# Neural-network predictions for materials that may not exist (not calculations)

ML-r2SCAN+D3 run on non-crystalline Ge0.1As0.47Se0.43 (remark: a learned potential made the glass) finished: formation energy = -0.01 eV/atom
ML-r2SCAN run on non-crystalline Ge0.88Sc0.07Mg0.05O1.915 (remark: a learned potential made the glass) finished: formation energy = -2.20 eV/atom
ML-r2SCAN+D3 run on non-crystalline Ge0.25Si0.31Te0.09Se0.35 (remark: a learned potential made the glass) finished: formation energy = -0.10 eV/atom
ML-r2SCAN run on non-crystalline Sr0.52Y0.21Si0.19Ti0.08O1.375 (remark: a learned potential made the glass) finished: formation energy = -3.29 eV/atom
ML-r2SCAN+D3 run on non-crystalline As0.36Sb0.64 (remark: a learned potential made the glass) finished: formation energy = -0.01 eV/atom
ML-r2SCAN+D3 run on non-crystalline Ge0.55Sb0.41Se0.04 (remark: a learned potential made the glass) finished: formation energy = -0.01 eV/atom
ML-r2SCAN run on non-crystalline Si0.63Zn0.33Mg0.04O1.63 (remark: a learned potential made the glass) finished: formation energy = -2.65 eV/atom
ML-r2SCAN run on non-crystalline Ba0.51Si0.49O1.49 (remark: a learned potential made the glass) finished: formation energy = -3.09 eV/atom